README: all listed values are machine-learned estimates of what the stated method would give and should not be cited as calculations or measurements. Some random noise has been added.

Our ML-predicted DFT (r2SCAN) estimate of the segregation energy (negative when the best interface site is more stable than a site inside the semiconductor) for the Ru interstitial in the interfacial region of Zr2Ag (relaxed from COD 1509570)/Si (001) (remark: an idealized interface) is -2.8 eV.
Here the pair binding energy for neutral pair from neutral constituents (energy released on pairing) for the Ag(Ge)–Si(Ge) complex in diamond-cubic Ge (#227) is given by ML-predicted hybrid DFT (HSE06) as about -0.11 eV.
For the interstitial trapping energy (energy before capture minus energy after, neutral charge states throughout) of the Li interstitial attached to a vacancy decorated with three Sb on adjacent substitutional sites in silicon, ML-predicted hybrid DFT (HSE06) yields 1.5 eV.
For the Co$_{i}$–Ag$_{Sc}$ center in cubic scandium oxide (Ia$\bar{3}$), the ML-predicted hybrid DFT (HSE06) binding energy (positive if they attract) (between neutral defects) is 5.5 eV.
For reference, the ML-predicted hybrid DFT (HSE06) E_b (energy released on pairing) for neutral pair from neutral constituents for a phosphorus–silicon defect pair (P_Ti–Si_Ti) in tetragonal strontium titanium trioxide is 1.2 eV.
In the ML-predicted hybrid DFT (HSE06) description of interstitial Au next to interstitial Ru in diamond cubic Si (Fd-3m), the pair binding energy for neutral pair from neutral constituents (positive = bound) is 0.1 eV.
The ML-predicted DFT (r2SCAN) functional places the segregation energy (negative when the best interface site is more stable than a site inside the semiconductor) for the Al interstitial at the interface between Au and Si (111) (remark: an idealized interface) at about -3.1 eV.
With the ML-predicted hybrid DFT (HSE06) functional, the association energy (energy released on pairing, with all species neutral) for a vacancy on the W sublattice next to Zn on the W sublattice in WSe2 monolayer works out to 0.8 eV.
The value we adopt for the ML-predicted DFT (r2SCAN) best-site segregation energy (interface minus semiconductor interior) of an extra B atom between lattice sites at the HfW2/Si (110) interface (remark: an idealized interface) is -3.8 eV.
